Task: estimate the ML-HSE06 + SOC result for the germanium–Zn0.1875Cd0.25Mg0.5625S0.4375Se0.1875Te0.375 heterointerface, coherently strained to (001)-oriented Si (remark: this method failed a lab check).
Answer: Ev(first layer) - Ev(second layer) 1.24 eV

Q: What does ML-HSE06 give for a nitrogen dopant on a germanium site in ZnGeO3 (No. 148) (remark: further charges may be stable)?
A: The charge-state transition level (1+/0) referenced to the VBM is 2.01 eV.